Values estimated by a neural network (not first-principles results).

Formula; Symmetry; System; Theory; Remark; Result
Ac2Th2O7; Fd-3m; -; ML-r2SCAN+rVV10; -; shear modulus 65 GPa
a-Y₂O₃-Ta₂O₅ (molar ratio 60:40); -; -; ML-r2SCAN+rVV10; a learned potential made the glass; E_form -3.56 eV atom⁻¹
Zr2AlGe; Amm2; (110) surface; ML-r2SCAN; -; work function 4.27 eV
CaMnGaO4; P4122; -; ML-r2SCAN+U and HSE06; -; ε(0) 11.4
ScAg₄/InAlAs₂(110) interface; -; -; ML-r2SCAN with HSE06 band edges; this method failed a lab check; Schottky barrier height for electrons 0.36 eV
a-Te₈₅Ga₁₁Si₄; -; -; ML-r2SCAN+rVV10; a learned potential made the glass; E_form 0.00 eV atom⁻¹
yttrium mercury sulfide Y₂HgS₄; Fd3̄m, #227; point defect v_S; ML-DD-RSH-CAM; further charges may be stable; (+/0) thermodynamic transition level above the valence band edge 1.54 eV
InAlAs₂/amorphous Hf₀.₇B₀.₃O₁.₈₅ interface; -; -; ML-r2SCAN with hybrid band edges; "a learned potential made the glass; this method failed a lab check"; Ec(insulator) - Ec(semiconductor) 2.08 eV
In(101) contact to 1L-h-BN; -; -; ML-r2SCAN+rVV10; -; work of adhesion W_adh for rigid separation 0.30 J m-2
Cmc21 Y3GaO6(110) on P213 FeB(110); -; -; ML-r2SCAN+rVV10 with HSE06 band edges; -; Ev(film) - Ev(substrate) -2.33 eV
a-Al₂O₃-HfO₂-Y₂O₃ (molar ratio 32.9:57.1:10); -; -; ML-r2SCAN; a learned potential made the glass; εs 14.4
R-3m CuAlO2(01-12) on Pna21 LiB3O5(100); -; -; ML-r2SCAN+rVV10 with HSE06 band edges; -; Ev(film) - Ev(substrate) 3.66 eV
film of Mo₃Ni on amorphous HfO₂, with 4.5 O/nm² at the interface; -; -; ML-r2SCAN; a learned potential made the glass; work of adhesion Wad for rigid separation 2.95 J m-2
Ti₂Cu₃/Si(001) interface, with interfacial W; -; -; ML-r2SCAN with HSE06 band edges; this method failed a lab check; Schottky barrier height for electrons 0.35 eV
Ca₄Bi₂O(001) (I4/mmm) contacted by Ru₄Si₃(001) (Pnma); -; -; ML-r2SCAN+rVV10 with HSE06 band edges; this method failed a lab check; Schottky barrier height for electrons 0.81 eV
Na/AlP(001) interface; -; -; ML-r2SCAN; -; interfacial energy 0.04 J m-2